However they are worded, all statements below give machine-learned estimates of the named method's results, not calculations or measurements. Some random noise has been added.

The ML-estimated r2SCAN+rVV10 film-substrate work of separation (including relaxation, with the impurity remaining on the surface where it is more stable) for Sn(100) on ZrN(001) (rock salt structure) with 0.83 ML of F where the two meet (remark: this method has passed no lab check, and failed one on pairs that react) is 0.46 J/m2.
With exchange and correlation described by ML-estimated r2SCAN, the relaxed separation work for Si3N4(10-10) (β-silicon nitride structure) covered first with B at a dose of 9.1e14 cm^-2 and then with Pd(111) (remark: not checked against measurements) is 2.7 J/m².
In the ML-estimated r2SCAN+rVV10 description of an overlayer of Fe(110) on Pd-ended delafossite-type PdCoO2(0001) with 7.3e14 atoms/cm² of S at the buried interface (remark: this method has passed no lab check, and failed one on pairs that react), the relaxed film-substrate work of separation is 2.8 J/m².
As for the interface between Cu(111) and HfSiO4(101) (zircon structure) containing 6.9e14 atoms/cm² of Mn (remark: not checked against measurements), the work of separation after relaxation with ML-estimated r2SCAN comes out at about 1.7 J/m².
